# Estimates from a network trained on simulations for real and hypothetical materials (not calculations)

Y6CoCu5 (space group Immm), (011) surface; an ML model of the study of adsorption in HSE06+D4 (starting from r2SCAN's structures); CO adsorption energy (HSE06+D4) -2.47 eV
tetragonal MgPdNi6 (001) (space group I4/mmm); ML-r2SCAN meta-GGA; adsorption energy of H2O calculated with the r²SCAN functional -0.63 eV
monoclinic NLa31Si8B12 (001) (space group Pm); ML-RPBE; *NH adsorption energy ΔE from RPBE -1.32 eV
LaIn25Sn5Ir4 (space group C2), (211) surface; ML-RPBE; *CO adsorption energy ΔE from RPBE -1.57 eV
tetragonal V5As4 (110) (space group I4/m); ML-RPBE; energy of hydrogen adsorption with the revised Perdew–Burke–Ernzerhof (RPBE) functional 0.30 eV
Li3SrGaSe4 (space group Pca21), (010) surface; an ML model of the study of adsorption in HSE06 (starting from r2SCAN+rVV10's structures); CO adsorption energy (HSE06) -0.24 eV
monoclinic Ta2V2C3 (31-1) (space group C2/m); an ML model of the study of adsorption in HSE06 (starting from r2SCAN's structures); E_ads(H) from HSE06 -0.86 eV
tetragonal Ta4CoAs (301) (space group I422); ML-RPBE; energy of hydrogen adsorption with the revised Perdew–Burke–Ernzerhof (RPBE) functional -0.95 eV
rhombohedral Re3Tc3Bi2O7 (01-15) (space group R3); ML-RPBE; energy of hydrogen adsorption with the revised Perdew–Burke–Ernzerhof (RPBE) functional -0.50 eV
tetragonal SmAu6Ge4 (201) (space group P4/mmm); ML-RPBE; *CH3 adsorption energy ΔE from RPBE 0.73 eV
tetragonal Co4Pt (121) (space group I4/m); ML-RPBE; energy of oxygen adsorption with the revised Perdew–Burke–Ernzerhof (RPBE) functional 0.06 eV
orthorhombic IO (031) (space group Pmmn); ML-BEEF-vdW, on RPBE's structures; O adsorption energy (BEEF-vdW) 2.30 eV
tetragonal Nb2Ru (001) (space group I4/mmm); an ML model of the study of adsorption in HSE06 (starting from r2SCAN's structures); CO adsorption energy (HSE06) -2.21 eV
Cu5ZnSe4 (space group P-4), (110) surface; ML-RPBE; energy of nitrogen adsorption with the revised Perdew–Burke–Ernzerhof (RPBE) functional 2.14 eV
orthorhombic ScCrB3 (131) (space group Cmcm); ML-RPBE; energy of oxygen adsorption with the revised Perdew–Burke–Ernzerhof (RPBE) functional -2.08 eV
monoclinic Pd8GeBi2 (112) (space group C2/m); ML-BEEF-vdW, on RPBE's structures; H adsorption energy (BEEF-vdW) -0.27 eV